Rough figures, taken from calculations and perturbed at random.

For Mg on Hf's site next to Sn on Hf's site in monoclinic HfO2 (P21/c) (remark: the host may rearrange around Mg_Hf–Sn_Hf(+1); a lower state of Mg_Hf–Sn_Hf(+1) may be missing), we find the approximate HSE06 transition level above valence band (+1/0) to be 0.80 eV.
Result for the Cu_{Ga}-In_{Ga} complex in gallium arsenide, approximate HSE06 level, transition level above valence band (-1/-2): about -0.01 eV.
In this work, the transition level above valence band (-1/-2) for Ga on As's site next to Mg on Ga's site in zinc-blende GaAs (F-43m) at the approximate r²SCAN level is about 0.47 eV.
Approximate HSE06 predicts the transition level above valence band (+1/0) for the Mg_{Zn}-v_{Zn} complex in zinc oxide to be about 0.50 eV.
For B on Si's site next to P on Si's site in Si2N2O (Cmc21), the transition level above valence band (0/-2) at the approximate PBE0 level of theory is 5.84 eV.
The approximate HSE06 functional places the transition level above valence band (-1/-2) for O on P's site next to a vacancy of P in zinc-blende GaP (F-43m) (remark: O_P–v_P(-1) can rearrange into a lower defect; the host may rearrange around O_P–v_P(-1); O_P–v_P(-2) can rearrange into a lower defect; O_P–v_P can rearrange into a lower defect) at 2.21 eV.
With exchange and correlation described by approximate r²SCAN, the transition level above valence band (+1/0) for N on O's site next to a vacancy of Ga in InGaZnO4 (P2/m, an ordered alloy) (remark: the host may rearrange around N_O–v_Ga(+1); the host may rearrange around N_O–v_Ga(0)) is about 1.29 eV.
Note that the approximate HSE06 transition level above valence band (+3/+1) for the F_{O}-v_{O} complex in zircon (ZrSiO₄) is 3.46 eV.
[approximate PBE0] The transition level above valence band (+1/0) for the C_{B}-S_{N} complex in cubic boron nitride (F4̄3m) (remark: C_B–S_N(0) can rearrange into a lower defect; C_B–S_N can rearrange into a lower defect) is 4.60 eV.
The transition level above valence band (+2/0) that approximate r²SCAN assigns to the Al_{Si}-C_{N} complex in sinoite (disilicon dinitride oxide) (remark: the host may rearrange around Al_Si–C_N(+2)) is about -0.02 eV.
Method: approximate PBE0; property: transition level above valence band (+2/+1); structure: the Ge_{Si}-N_{O} complex in quartz (silica) (P3₂21); value: 0.53 eV.
Checked the approximate HSE06 transition level above valence band (+1/0) for Cd on Ga's site next to Cd on Ga's site in wurtzite GaN (P63mc) and got 1.0 eV.
